Estimates for ideal, clean interfaces

formula & method & work of separation per unit area [J m-2] \\
\hline
C2/c VS4(11-1) on P42/mnm TiO2(101) & ML-r²SCAN+rVV10 & 0.3 \\
RbLaO$_{2}$ (10-14) on NaTmS$_{2}$ (10-14) & ML-r²SCAN+rVV10 & 1.21 \\